Surrogate-model predictions

We ran ML-predicted r2SCAN+rVV10 on a film of Zr₅Ge₃(101̄0) [P6₃/mcm] on PrPt₂(100) [Fd3̄m] and found that its interface separation energy is 3.45 J m⁻². We ran ML-predicted r2SCAN+rVV10 on a film of LiBr(100) [Fm3̄m] on Tm₂O₂S(0001) [P3̄m1] and found that its interface separation energy is 0.38 J m⁻². We ran ML-predicted r2SCAN+rVV10 on a film of YPt₃(110) [Pm3̄m] on Au(110) [Fm3̄m] and found that its interface separation energy is 3.64 J m⁻². When a film of LaGaO₃(100) [Pnma] on GaN(110) [F4̄3m] is calculated with ML-predicted r2SCAN+rVV10, the interface separation energy is 2.45 J m⁻². When a film of Co₂AlSi₂(011̄1) [P3̄m1] on SrHfO₃(101) [Pnma] is calculated with ML-predicted r2SCAN+rVV10 (remark: this method failed a lab check: work of separation), the interface separation energy is 1.46 J m⁻². We ran ML-predicted r2SCAN+rVV10 on a film of La₂O₂Se(0001) [P3̄m1] on MgI₂(0001) [P3̄m1] and found that its interface separation energy is 0.33 J m⁻². We ran ML-predicted r2SCAN+rVV10 on a film of PdCu₃(110) [Pm3̄m] on Nb₃B₂(110) [P4/mbm] and found that its interface separation energy is 4.06 J m⁻². We ran ML-predicted r2SCAN+rVV10 on a film of Cr₃C₂(100) [Pnma] on Co₂FeSi(100) [Fm3̄m] and found that its interface separation energy is 5.16 J m⁻². When a film of Pt(111) [Fm3̄m] on Y₂C₃(110) [I4̄3d] is calculated with ML-predicted r2SCAN+rVV10, the interface separation energy is 3.6 J m⁻². We ran ML-predicted r2SCAN+rVV10 on a film of W(111) [Im3̄m] on AlP(100) [F4̄3m] (remark: this method failed a lab check: work of separation) and found that its interface separation energy is 3.61 J m⁻². We ran ML-predicted r2SCAN+rVV10 on P4/mmm TiAl(001) on I41md TaAs(103) and found that its interface separation energy is 4.07 J m⁻². We ran ML-predicted r2SCAN+rVV10 on P63/mmc Ti2AlN(0001) on I4/m Zr5Te4(100) and found that its interface separation energy is 2.03 J m⁻². We ran ML-predicted r2SCAN+rVV10 on a film of ScAlN₂(100) [Pmc2₁] [wurtzite (11-20)] on InGaSb₂(100) [P4̄m2] [zincblende (110)] and found that its interface separation energy is 0.73 J m⁻². We ran ML-predicted r2SCAN+rVV10 on a film of GeF₂(011) [P2₁2₁2₁] on YPtSb(110) [F4̄3m] and found that its interface separation energy is 1.13 J m⁻². We ran ML-predicted r2SCAN+rVV10 on a film of TaSe₃(101̄) [P2₁/m] on ZnTe(110) [F4̄3m] (remark: this method failed a lab check: work of separation) and found that its interface separation energy is 0.18 J m⁻². We ran ML-predicted r2SCAN+rVV10 on Cmcm YGe3(010) on P21 HfZrO4(001) [ferroelectric hafnia (100)] (remark: this method failed a lab check: work of separation) and found that its interface separation energy is 1.61 J m⁻². We ran ML-predicted r2SCAN+rVV10 on a film of V(100) [Im3̄m] on LiRhO₂(101̄4) [R3̄m] (remark: this method failed a lab check: work of separation) and found that its interface separation energy is 5.09 J m⁻². We ran ML-predicted r2SCAN+rVV10 on a film of CuAl₂(211) [I4/mcm] on Au(111) [Fm3̄m] and found that its interface separation energy is 2.54 J m⁻². When I4/mmm Na4OI2(001) on Pm-3m Ca3SnO(110) is calculated with ML-predicted r2SCAN+rVV10, the interface separation energy is 0.31 J m⁻². We ran ML-predicted r2SCAN+rVV10 on P-31m Ta2N(0001) on P-3m1 CaZn2As2(0001) (remark: this method failed a lab check: work of separation) and found that its interface separation energy is 2.59 J m⁻². We ran ML-predicted r2SCAN+rVV10 on a film of Ba₂Nb₅O₉(001) [P4/mmm] on Ga₄GeO₈(001) [C2/m] (remark: this method failed a lab check: work of separation) and found that its interface separation energy is 1.48 J m⁻². When R-3 CaSnF6(01-12) on R-3m CdCN2(01-12) is calculated with ML-predicted r2SCAN+rVV10, the interface separation energy is 0.41 J m⁻². When a film of RuGe(100) [P2₁3] on BiInO₃(100) [Pna2₁] is calculated with ML-predicted r2SCAN+rVV10, the interface separation energy is 1.18 J m⁻². We ran ML-predicted r2SCAN+rVV10 on a film of Mo₃Si(110) [Pm3̄n] on PtAl(110) [P2₁3] and found that its interface separation energy is 4.8 J m⁻².